Machine-learning estimates, not calculations

Calculations on the C$_{\mathrm{O}}$–I$_{\mathrm{O}}$ center in baddeleyite (ZrO$_{2}$) with ML-predicted hybrid DFT (HSE06) yield a binding energy E$_{b}$ for C$_{\mathrm{O}}^{••••••}$ + I$_{\mathrm{O}}^{•}$ -> (C$_{\mathrm{O}}$-I$_{\mathrm{O}}$)$^{•••••••}$ (positive means attraction) of -0.15 eV.
Calculations on the P$_{\mathrm{Al}}$–Zn$_{\mathrm{Al}}$ center in theta-Al$_{2}$O$_{3}$ (space group C2/m) with estimated hybrid DFT (HSE06) yield a binding energy E$_{b}$ for P$_{\mathrm{Al}}^{••}$ + Zn$_{\mathrm{Al}}$′ -> (P$_{\mathrm{Al}}$-Zn$_{\mathrm{Al}}$)$^{•}$ (positive means attraction) of 1.21 eV.
Calculations on the Ag$_{\mathrm{Si}}$–Na$_{\mathrm{i}}$ center in Si with surrogate hybrid DFT (HSE06) yield a binding energy E$_{b}$ for Ag$_{\mathrm{Si}}$′ + Na$_{\mathrm{i}}^{•}$ -> (Ag$_{\mathrm{Si}}$-Na$_{\mathrm{i}}$)$^{×}$ (positive means attraction) of 0.79 eV.
With ML-estimated DFT (r2SCAN), we obtain for Ba migration by the vacancy mechanism in SiC (space group P63mc) (4H, on C's site, paired with a vacancy of C, charge +2) a migration barrier of 5.22 eV.
With ML-estimated hybrid DFT (HSE06), we obtain for the Sb$_{\mathrm{Mo}}$–Ta$_{\mathrm{Mo}}$ center in 2H-MoS$_{2}$ a binding energy E$_{b}$ for Sb$_{\mathrm{Mo}}$′ + Ta$_{\mathrm{Mo}}$′ -> (Sb$_{\mathrm{Mo}}$-Ta$_{\mathrm{Mo}}$)′′ (positive means attraction) of -0.45 eV.
Calculations on the Cu$_{\mathrm{i}}$–Cu$_{\mathrm{i}}$ center in monoclinic HfO$_{2}$ (space group P2$_{1}$/c) with ML-hybrid DFT (HSE06) (remark: shallow levels aren't counted) yield a transition level (2-/0) above E$_{v}$ of 5.13 eV.
With surrogate hybrid DFT (HSE06), we obtain for the Cd$_{\mathrm{Zr}}$–Mn$_{\mathrm{Zr}}$ center in ZrHfO$_{4}$ (space group Pc) (an ordered alloy) (remark: shallow levels aren't counted) a transition level (4-/3-) above E$_{v}$ of 3.16 eV.
With surrogate hybrid DFT (HSE06), we obtain for P on Ga's site next to Zn on Ga's site in β-Ga2O3 (space group C2/m) a binding energy E$_{b}$ for P$_{\mathrm{Ga}}^{×}$ + Zn$_{\mathrm{Ga}}$′ -> (P$_{\mathrm{Ga}}$-Zn$_{\mathrm{Ga}}$)′ (positive means attraction) of 0.22 eV.
With ML-estimated DFT (r2SCAN), we obtain for the arsenic–vacancy pair moving on the zirconium sublattice in ZrN (space group Fm$\bar{3}$m) (rock-salt) a migration barrier of 3.07 eV.
Calculations on the Lu$_{\mathrm{Ga}}$–Si$_{\mathrm{Ga}}$ center in GaAs with ML-predicted hybrid DFT (HSE06) yield a binding energy E$_{b}$ for E$_{F}$ at the CBM (positive means attraction) of 0.06 eV.
Calculations on K on La's site next to W on La's site in hexagonal La2O3 (space group P-3m1) with estimated hybrid DFT (HSE06) yield a binding energy E$_{b}$ for neutral defects (positive means attraction) of 5.88 eV.
With ML-predicted hybrid DFT (HSE06), we obtain for F on O's site next to interstitial Cl in Cu2O (space group Pn-3m) a binding energy E$_{b}$ for F$_{\mathrm{O}}^{•}$ + Cl$_{\mathrm{i}}^{×}$ -> (F$_{\mathrm{O}}$-Cl$_{\mathrm{i}}$)$^{•}$ (positive means attraction) of 0.66 eV.